Estimates from a network trained on simulations for possibly hypothetical materials

RhCoMn6 (P4/mmm, no. 123), (4 2 1) surface plane by ML-DFT (r2SCAN) -> work function Φ 4.18 eV
orthorhombic Ag3PS4 (010) with a tetragonal Ir3Si (001) overlayer by ML-r2SCAN+rVV10 with HSE06 band edges (remark: this method failed a lab check) -> n-type barrier height 1.39 eV
In0.75Al0.25As/AlAs0.3125Sb0.6875 on InP(001) by ML-HSE06 with spin–orbit coupling (remark: this method failed a lab check) -> valence band step from the second layer to the first layer -0.28 eV
cubic LaS (100) on top of rhombohedral Bi4Se3 (0001) by ML-r2SCAN+rVV10 (remark: this method failed a lab check) -> work of separation (WoS) 1.17 J/m2